Estimates, from a fitted model

compound | ML-estimated Young's modulus [gigapascals]
Pt0.08Ga0.92 is 98
Cr2CS4N4 is 37.1
Pt0.95Pd0.05C0.98 is 200
Re0.18Os0.82 is 643
Ba3LiEu3Si6O20 is 113
Y5Mg5Ga12Fe4Si6 is 143
titanium orthosilicate (I41/amd) is 292
Yb5Mg5Al12Co4Ir6 is 153
Nb0.1Sc0.9C is 268
Y2CoTe2Se2O14 is 86
TiP4CN4 is 118
HfB0.5Si0.5Rh (Pnma) is 276
Sm2Yb2Lu2Si6O21 is 185
Ni0.53Rh1.47 is 318
Hf0.29Nb0.71B2 is 547
Eu7Nb3C7N3 is 134
KMn4AlSi8 is 194
Sm2Mn3Cu9As7 is 102
Ti3Si0.3Ge0.7C2 is 317
Nb0.73Co2.27 is 263
Ta0.4V0.6C is 492
Hf3GeC2 (P63/mmc) is 305
Sr5Pb3 is 41.4
Cd4Ga5CuSe12 is 54